Estimates, from a fitted model

For each compound: ML-estimated average atomic volume [Å³]; ML-estimated characteristic Debye temperature [K]; ML-estimated bulk modulus [gigapascals]; ML-estimated shear modulus [GPa]; ML-estimated highest phonon frequency [cm⁻¹]
MgB2S4O16 | 12.1 448 32.5 26.2 1442
Gd3InSe3O3 | 19.8 263 83 36.3 490
Al1.4Ga0.6SiO5 | 11.0 730 161 82 1102
monoclinic K0.06Cs0.94CdAsS3 (P21/c) | 29 172 19.7 10.7 393
Dy3BiSe6 | 26 220 61 30.4 194
Ba2CoO2Ni2S2 | 17.3 267 74 38.3 529
Os4Ge13Cu2O12 | 15.2 329 89 46.2 678
Ge4TeHO4 | 17.5 229 26.6 15.4 1493
orthorhombic Nb0.4Ta0.6PtGe (Pnma) | 15.8 257 205 56 268
ZrCuZn2 | 15.7 348 113 54 237
Ba2P11H7O22 | 13.7 290 22.8 13.5 1943
Tb2MnHgO6 | 12.3 338 168 57 661
RbAu4I2 | 30 95.0 21.3 7.7 191
Li2CdO2 | 10.3 480 91 52 531
Ca5Ce2H7C4O14 | 11.7 416 62 30.0 2716
PtCu2PbSe4 | 23 185 62 19.1 218
NaSi2AlS6 | 22 317 31.2 17.3 626
ordered Na5Ga4.5Al12.5 | 20 352 50 24.1 351
SrNiIn2 | 23 229 52 27.3 193
NaSbCF6 | 15.3 195 14.3 6.8 1138
SrH6I2O11 | 11.2 303 35.0 18.7 2395
Al6Cr | 15.5 529 101 66 392
TeMo6 | 16.3 342 211 84 281
Mo2P2S11 | 24 225 15.2 11.8 666